* C13H18N4O3 in C2/c, No. 15: ML-r²SCAN+rVV10 shifted to the HSE06 gap estimated E_onset − Eg 0.06 eV
* Ba3Te4 in Pbam, No. 55: ML-r2SCAN electron polaron mass 0.9 m_e